Estimated by a model fitted to DFT

When the C_O-Ca_Al complex in θ-Al2O3 is calculated with ML-predicted HSE06 (remark: shallow levels aren't counted), the charge transition level (+1/0) below the conduction band minimum is 3.4 eV.